Estimated by a model fitted to DFT

| Crystal | Functional | Remark | Work of separation [J/m2] |
|---|---|---|---|
| P63/mmc Ta3AlC2(0001) on Pnma NdGaO3(110) | ML-estimated r2SCAN+rVV10 | this method failed a lab check: work of separation | 2.59 |